Calculated results with some random noise added

Calculations on the complex formed by a F dopant on a C site and a Mg dopant on a Si site in 4H-CSi (No. 186) with approximate HSE06 yield a transition level above valence band (+1/-1) of 2.26 eV. With approximate HSE06, we obtain for As on Si's site next to N on O's site in alpha-quartz SiO2 (P3221) (remark: the host may rearrange around As_Si–N_O(-2)) a transition level above valence band (0/-2) of 5.98 eV.